Surrogate-model predictions for real and hypothetical materials (not calculations)

Nb(110) on NaF(110) (rock salt structure) by ML-r2SCAN+rVV10 with HSE06 band edges -> electron barrier 2.0 eV
Ca2Co3GaGe4 [P-4m2] by ML-r2SCAN -> plasma frequency 2.9 eV
cesium ytterbium sodium iodide (Cs2YbNaI6) [Fm-3m] by ML-r2SCAN+rVV10 -> estimated band gap 0.1 eV
C8H8N4O2 [C2/m] by ML-HSE06 -> estimated band gap 4.0 eV